Approximate values from a learned model for known or invented materials (not simulated directly):

crystal	method	remark	work of separation [J/m²]
Pd3S(001)/potassium bromide (100)	ML-r2SCAN+rVV10	this method failed a lab check	0.70
indium fluoride (01-12)/hexagonal cobalt(10-11)	ML-r2SCAN+rVV10	this method failed a lab check	1.33
aluminum antimonide (110)/sodium chloride (100)	ML-r2SCAN+rVV10	this method failed a lab check	0.17
NbRu(101)/CaMg2Sb2(0001)	ML-r2SCAN+rVV10	this method failed a lab check	1.93
I4/mmm Sr3Ti2O7(001) on Fm-3m NaF(100)	ML-r2SCAN+rVV10	this method failed a lab check	0.51
R-3m Sb2Te2Se(0001) on P-421m BaTe3(001)	ML-r2SCAN+rVV10	this method failed a lab check	0.21
xenon(100)/hexagonal gallium nitride (0001)A	ML-r2SCAN+rVV10	this method failed a lab check	0.22
silver(III) oxide (010)/yttrium pyrogermanate (001), lattice match 2	ML-r2SCAN+rVV10	this method failed a lab check	1.38
gadolinium oxide (110)/cesium tellurium chloride (111)	ML-r2SCAN+rVV10	this method failed a lab check	0.43
iron(100)/copper monotelluride (001)	ML-r2SCAN+rVV10	this method failed a lab check	1.39
Cm AlGa3N4(010) [wurtzite (11-20)] on P2/c MgWO4(010)	ML-r2SCAN+rVV10	this method failed a lab check	1.70
titanium digermanide (010)/titanium disilicide (010) [Cmcm]	ML-r2SCAN+rVV10	this method failed a lab check	2.70
I4/mmm In(110) on I-42m Zr3GeO8(001)	ML-r2SCAN+rVV10	this method failed a lab check	0.54
lanthanum nitride (100)/silver sulfate (001)	ML-r2SCAN+rVV10	this method failed a lab check	1.19
copper niobium sulfide (110)/cuprous oxide (110)	ML-r2SCAN+rVV10	this method failed a lab check	1.26
Ga2AsP(100) [zincblende (110)]/aluminum arsenate (01-12)	ML-r2SCAN+rVV10	this method failed a lab check	1.05
tantalum carbide (100)/germanium(111), lattice match 2	ML-r2SCAN+rVV10	this method failed a lab check	1.52
YPt2(111)/gadolinium niobate (110)	ML-r2SCAN+rVV10	this method failed a lab check	2.01
Pnma ScAlO3(001) on Fm-3m PbS(100)	ML-r2SCAN+rVV10	this method failed a lab check	0.66
Pt2Ge3(100)/zinc chromite (100)	ML-r2SCAN+rVV10	this method failed a lab check	1.92
Fm-3m CaS(100) on P3121 AlAsO4(01-12)	ML-r2SCAN+rVV10	this method failed a lab check	1.09
sodium azide (11-20)/rhombohedral barium titanate (11-20)	ML-r2SCAN+rVV10	this method failed a lab check	0.78
Pnma PtGe(011) on Pm-3m KMgH3(110)	ML-r2SCAN+rVV10	this method failed a lab check	1.16
YGa2(11-20)/Nb5N6(0001)	ML-r2SCAN+rVV10	this method failed a lab check	2.24